Values estimated by a neural network for materials that may not exist (not simulated directly)

Calculations on Hg3ZnMgBaSe2S4 [R3] (temperature: 300) with ML-r²SCAN+rVV10 yield a mean κ_lat at 300 K with no phonon–isotope scattering (r2SCAN phonon BTE) of 0.49 W/mK.

Calculations on NbTmC2 [R-3m] with ML-DFT (PBEsol) yield a rigidity modulus of 166 GPa.